Estimates for ideal, clean interfaces

MoB(001) (I41/amd)/K3Sb(10-11) (P63/mmc) interface
functional: ML-predicted r2SCAN+rVV10
remark: this method failed a lab check: work of separation
ideal work of separation (W_sep): 0.88 J/m^2

R-3m RbLuSe2(10-11) on Pna21 MgSiN2(100)
functional: ML-predicted r2SCAN+rVV10
ideal work of separation (W_sep): 0.6 J/m^2

YPt2(110) (Fd-3m)/RbAgO(110) (I4/mmm) interface
functional: ML-predicted r2SCAN+rVV10
remark: this method failed a lab check: work of separation
ideal work of separation (W_sep): 0.99 J/m^2

AuSn(0001) (P63/mmc)/Rh(111) (Fm-3m) interface
functional: ML-predicted r2SCAN+rVV10
ideal work of separation (W_sep): 2.87 J/m^2